Estimates, from a fitted model

For each compound: ML-estimated volume per atom [Å³ per atom]; ML-estimated bulk modulus [GPa]; ML-estimated linear thermal expansion coefficient [10⁻⁶/K]; ML-estimated hardness [HV]; ML-estimated thermal conductivity [W/(m K)]
HfP1.4As0.6H6O10 10.6 38.1 16 269 1.56
Ca2Sr2Cu3HgO8 13.7 101 14 602 2.10
AsS6IF6 21 10.9 30 92 0.88
BaNiSnTi3O12 12.2 126 7.7 764 1.90
RbZr6Sb2 25 73 12 504 7.0
Cs0.9Rb0.1H5S2N2O6 12.7 17.4 32 90 0.84
HK2O9V3 14.4 31.4 25 256 1.59
Ag2HAsO4 13.2 56 13 235 0.92
Y2Si3Ge (#62) 19.5 84 12 568 18.0
K3As2H7O10 12.6 26.5 26 127 1.21
SrMn1.81Cr0.19BiO6 12.3 113 11 671 1.76
CuVN2 10.8 174 7.4 814 12.4
Rb3AsPSe7 31 14.7 33 92 0.61
KSrSO4Cl 17.4 35.7 26 138 1.37
BBrCl2H2Tc6 15.0 76 16 514 4.30
Li6DyB3O9 9.9 76 13 503 2.48